ML-r2SCAN+U predicts that CrLi2O4P (#33) has an estimated energy gap of 1.66 eV.
ML-r2SCAN+U+rVV10 gives Ni2F7 (C2/c) a valence-band hole effective mass of 11.7 mₑ.
ML-r2SCAN+rVV10 gives non-crystalline In10Sb24Se66 (remark: a learned potential made the glass) a Young's modulus of elasticity of 22.1 GPa.
ML-r2SCAN+rVV10 with HSE06 band edges predicts that a barium telluride (100)/gallium phosphate (10-12) heterostructure has a valence band lineup (BaTe measured from GaPO4) of 3.40 eV.
an ML model of a dielectric-dependent hybrid + spin-orbit coupling gives the β-Al0.5In0.25Ga1.25O3–β-(AlxIn1−x)2O3 (x = 0.75) heterointerface, pseudomorphic on β-Ga2O3(−201) (remark: this method failed a lab check) a conduction band lineup (β-Al1.5In0.5O3 measured from β-Al0.5In0.25Ga1.25O3) of 0.73 eV.
ML-r2SCAN+rVV10 gives O10P2Sr5 (#5) an incompressibility of 78 GPa.
ML-DFT (r2SCAN) gives Ca10O24PbTi6 (#4) (remark: without LO-TO splitting) a top zone-centre optical mode of 798 cm-1.
ML-DFT (PBEsol) gives the (0001) surface of VSi2 (P6222) a WF of 4.15 eV.
ML-DFT (r2SCAN) gives a film of Ta3Nb on a-Al2O3 (remark: a learned potential made the glass) an unrelaxed work of adhesion of 3.08 J m⁻².
ML-DFT (r2SCAN) predicts that a dilute Ba solute in Al (Fm-3m) has an enthalpy of dissolution of the solute from its elemental form of 3.25 eV.
ML-DFT (r2SCAN) predicts that Br6Na2Pd (#14) has an electronic part of the relative permittivity at the r²SCAN level of 5.45.
ML-DFT (r2SCAN) gives AgS2Zn (#123) an incompressibility of 79 GPa.
an ML model of the study of a defect (r2SCAN, against HSE06's band edges) gives interstitial O in V3N5 (Cmcm) (remark: further charges may be stable) a defect formation energy at mid-gap under the most favorable growth conditions of 2.22 eV.
ML-DFT (r2SCAN) gives the (10-14) facet of Co3GeLiSmV (#166) a WF of 3.32 eV.
ML-hybrid DFT (HSE06) gives AsCs2H2O7P (#2) an estimated energy gap of 6.24 eV.
ML-r2SCAN+rVV10 gives Mn3Pt2 (#164) a modulus of elasticity in shear of 67 GPa.
ML-r2SCAN+rVV10 gives lead(001) on top of lithium aluminate (100) (γ-LiAlO2 structure) (remark: this method failed a lab check) a work of interfacial separation per unit area of 0.29 J m⁻².
ML-r2SCAN+rVV10 with HSE06 band edges gives copper(111) on top of yttrium fluoride (001) (β-YF3 structure) an electron Schottky barrier of 4.50 eV.
ML-DFT (r2SCAN) gives Ag2LiNZr3 (#123) an estimated energy gap of 0.00 eV.
ML-DFT (r2SCAN) predicts that CdCu4FeS8Sn2 (#38) (remark: without LO-TO splitting) has a top zone-centre optical mode of 351 cm-1.
ML-r2SCAN+rVV10 gives the (01-12) facet of Cu5Fe (#155) a WF of 4.65 eV.
an ML model of a learned potential predicts that amorphous Sr65Si21Y14 oxide has a density ρ of 4.19 g/cm3.
ML-r2SCAN+rVV10 with HSE06 band edges predicts that Fe_Hf in Fe2HfSe4 (#12) (at the allowed chemical potentials that minimize its formation energy) (remark: further charges may be stable) has a defect formation energy at mid-gap of 0.21 eV.
ML-DFT (r2SCAN) gives the (103) facet of Cl4Cu2Fe (#121) a surface energy of 0.16 J m⁻².
ML-r2SCAN+rVV10 gives the (0001) facet of Cl7LaOTeTl2 (#166) an ionization potential of 7.03 eV.
ML-r2SCAN+rVV10 with HSE06 band edges predicts that platinum(111)/CaPdF6(01-12) (remark: this method failed a lab check) has an electron Schottky barrier of 0.75 eV.
ML-r2SCAN+rVV10 predicts that Pm-3m NdZn(110) on Fm-3m TiN(100) (remark: this method failed a lab check) has an interface separation energy of 1.67 J m⁻².
ML-hybrid DFT (HSE06) predicts that N on Se's site in Cu2HfTe2Se (C2/m) (remark: further charges may be stable) has an acceptor level (0/1−) above E_v of 0.02 eV.
ML-r2SCAN with HSE06 band edges gives RhO2 on 6H-SiC(0001) (remark: this method failed a lab check) an electron Schottky barrier of 1.62 eV.
ML-r2SCAN, quasi-harmonic to first order predicts that NbO4Y (#13) has a r2SCAN-calculated average linear thermal expansivity at T = 300 K of 7.9 ppm/°C.
ML-DFT (r2SCAN) gives Na5S5Br (Fddd) a clamped-ion dielectric permittivity ε(∞) of 3.46.
ML-hybrid DFT (HSE06) gives InS7SbSr3 (#107) a ΔE_f of -1.30 eV atom⁻¹.